ML-r2SCAN on a learned potential's paths gives Sr migration by the vacancy mechanism in SrNbO4 (space group P-1) (charge: 2, path: the easiest) a migration energy of 1.46 eV.

ML-r2SCAN+rVV10 predicts that glassy SiO2-ZnO-Ga2O3 (34.8 mol% ZnO and 12.4 mol% Ga2O3, balance SiO2) (remark: a learned potential made the glass) has a density (d) of 3.61 g/cm³.